According to ML-r2SCAN meta-GGA, Y3Te2Se in C2/m has a rigidity modulus of 32.1 GPa.